Surrogate-model predictions

compound; symmetry; case; functional; migration barrier [eV]
rhombohedral YOF; R-3m; migration of the carbon interstitial, charge state 0; estimated r²SCAN; 1.6
rhombohedral LaAlO3; R-3c; migration of the nitrogen interstitial, charge state +5; estimated r²SCAN; 2.21
orthorhombic YF3; Pnma; migration of the tellurium interstitial, charge state 0; ML-HSE; 0.68
GeO2; P42/mnm; C migration by the interstitial mechanism, rutile, charge +2; estimated HSE; 1.62
3C-SiC; F-43m; migration of the ruthenium interstitial, charge state +1; estimated r²SCAN; 2.16
SrTiO3; I4/mcm; F migration by the interstitial mechanism, tetragonal, charge -1; surrogate r²SCAN; 1.01
bixbyite Sc2O3; Ia-3; migration of the iron interstitial, charge state 0; ML-estimated r²SCAN; 1.08
fluorite-type NiSi2; Fm-3m; Vac_Si-mediated C_Si diffusion; ML-r²SCAN; 1.72
bixbyite In2O3; Ia-3; migration of the gallium interstitial, charge state +1; surrogate r²SCAN; 1.1
α-quartz SiO2; P3221; migration of the boron interstitial, charge state +1; ML-predicted HSE; 1.45
garnet Y3Al5O12; Ia-3d; migration of the chromium interstitial, charge state +2; estimated HSE; 0.92
MgO; -; migration of the boron interstitial, charge state +1; estimated HSE; 2.15
CdTe; F-43m; Si migration by the vacancy mechanism, zinc-blende, on Te's site, paired with a vacancy of Te, charge 0; ML-r²SCAN; 1.38
wurtzite BeO; P63mc; Vac_Be-mediated As_Be diffusion, charge state -1; ML-predicted r²SCAN; 2.35
rutile SnO2; P42/mnm; Vac_O-mediated S_O diffusion, charge state 0; surrogate r²SCAN; 3.1
Al; Fm-3m; Y migration by the vacancy mechanism, fcc, on Al's site, paired with a vacancy of Al; ML-predicted r²SCAN; 1.22
ZnTe; -; migration of the carbon interstitial, charge state -1; surrogate HSE; 0.72
ZrO2; P42/nmc; Ta migration by the interstitial mechanism, tetragonal, charge +5; estimated r²SCAN; 2.86
bulk 2H-WS2; P63/mmc; migration of the hafnium interstitial, charge state +2; estimated r²SCAN; 1.6
tetragonal SnO; P4/nmm; migration of the tungsten interstitial, charge state +2; ML-predicted HSE; 1.19
InP; -; migration of the lutetium interstitial, charge state +3; ML-estimated HSE; 1.78